ML-r2SCAN+rVV10 gives amorphous P28In15Se8Te49 (remark: a learned potential made the glass) a Young's modulus of elasticity of 23.1 GPa.